Estimates for ideal, clean interfaces

Crystal; Functional; Remark; Result
W(110) on LaScO3(010) (orthorhombic perovskite structure); estimated r²SCAN+rVV10; this method failed a lab check: a work of adhesion's change between two substrates; reversible work per unit area to separate the interface into two free surfaces 1.67 J m-2
Im-3m Fe(100) on P4/nmm ZrSiS(001); estimated r²SCAN+rVV10; -; work per unit area to separate the interface into two free surfaces 1.76 J m-2
F-43m InP(111)A on P63/mmc Na3P(0001); estimated r²SCAN+rVV10; -; work per unit area to separate the interface into two free surfaces 0.96 J m-2
P63/mcm Zr5Ge3(10-10) on Fm-3m BaO(100); estimated r²SCAN+rVV10; this method failed a lab check: work of separation; work per unit area to separate the interface into two free surfaces 1.26 J m-2
CaHBr(001) on an InS(010) substrate; estimated r²SCAN+rVV10; -; work per unit area to separate the interface into two free surfaces 0.3 J m-2
Co₂FeAl(111) on a MoGe₂(101) substrate; estimated r²SCAN+rVV10; -; work per unit area to separate the interface into two free surfaces 3.85 J m-2
Ru(0001)–MoC(101̄0) (tungsten carbide type) interface; estimated r²SCAN+rVV10; this method has passed no lab check, and failed one on pairs that react; reversible work per unit area to separate the interface into two free surfaces 5.41 J m-2
TbHg(100) on a BiOF(001) substrate; estimated r²SCAN+rVV10; this method failed a lab check: work of separation; work per unit area to separate the interface into two free surfaces 2.4 J m-2
CuSe₂(010) on a CuInSe₂(101) substrate; estimated r²SCAN+rVV10; this method failed a lab check: work of separation; work per unit area to separate the interface into two free surfaces 0.3 J m-2
Co₂B(211) on a NaInSe₂(101̄4) substrate; estimated r²SCAN+rVV10; this method failed a lab check: work of separation; work per unit area to separate the interface into two free surfaces 1.28 J m-2
Im-3m W(110) on P63/mmc MoS2(0001); estimated r²SCAN+rVV10; this method failed a lab check: work of separation; work per unit area to separate the interface into two free surfaces 1.45 J m-2
Pt(100) on a CuRhO₂(011̄2) substrate; estimated r²SCAN+rVV10; this method failed a lab check: work of separation; work per unit area to separate the interface into two free surfaces 2.5 J m-2